Estimated by a model fitted to DFT

According to surrogate r2SCAN+rVV10, PbI<sub>2</sub>(0001) [P6<sub>3</sub>mc] [4H polytype] covered by Ti<sub>2</sub>N(110) [P4<sub>2</sub>/mnm] (remark: this method failed a lab check: work of separation) has an ideal work of separation of 1.33 J m-2. According to surrogate r2SCAN+rVV10, ScAl<sub>3</sub>C<sub>3</sub>(0001) [P6<sub>3</sub>/mmc] covered by AuSn<sub>4</sub>(001) [Ccce] (remark: this method failed a lab check: work of separation) has an ideal work of separation of 1.86 J m-2. At the surrogate r2SCAN+rVV10 level, Cu(001) on top of SrF<sub>2</sub>(111) (remark: this method failed a lab check: a work of adhesion's change between two substrates) shows an ideal work of separation of 0.49 J m-2. According to surrogate r2SCAN+rVV10, NdZn(111) [Pm-3m] covered by YZn(110) [Pm-3m] has an ideal work of separation of 2.21 J m-2. According to surrogate r2SCAN+rVV10, BaS(100) [Fm-3m] covered by V<sub>3</sub>B<sub>4</sub>(110) [Immm] (remark: this method failed a lab check: work of separation) has an ideal work of separation of 0.94 J m-2. According to surrogate r2SCAN+rVV10, CdS(11-20) [P6<sub>3</sub>mc] covered by Ga(100) [Cmce] (remark: this method failed a lab check: work of separation) has an ideal work of separation of 0.7 J m-2. According to surrogate r2SCAN+rVV10, Pm-3m BaNbO3(100) on P4/nmm AgLaOS(102) (remark: this method failed a lab check: work of separation) has an ideal work of separation of 1.58 J m-2. According to surrogate r2SCAN+rVV10, Pm-3m TiRu(100) on Fm-3m CoSi2(110) has an ideal work of separation of 4.53 J m-2. According to surrogate r2SCAN+rVV10, TiAl<sub>3</sub>(101) [I4/mmm] covered by HoTl(100) [Pm-3m] has an ideal work of separation of 2.91 J m-2. At the surrogate r2SCAN+rVV10 level, Cd(0001) on top of ZnO(10−10) (remark: this method failed a lab check: a work of adhesion's change between two substrates) shows an ideal work of separation of 0.88 J m-2. At the surrogate r2SCAN+rVV10 level, I4/mcm W5Si3(100) on P-6m2 WN(0001) shows an ideal work of separation of 3.98 J m-2. At the surrogate r2SCAN+rVV10 level, V<sub>6</sub>C<sub>5</sub>(0001) [P3<sub>1</sub>12] covered by Au(111) [Fm-3m] shows an ideal work of separation of 3.12 J m-2.